Predictions of a model fitted to DFT for possibly hypothetical materials

Within ML-r²SCAN+rVV10, a-Ge0.48Se0.32Te0.14Zn0.06 (remark: a learned potential made the glass) is found to have an E_form of -0.08 eV/atom.
The (11-20) face of N2TiZn (space group No. 156) was studied in ML-r²SCAN, where its surface energy per unit area equals 1.51 J m⁻².